Estimates for ideal, clean interfaces

Task: estimate the estimated r2SCAN+rVV10 result for an YIr2(110)/PrAlO3(11-20) junction (remark: this method failed a lab check: work of separation).
Answer: work of separation 2.16 J/m²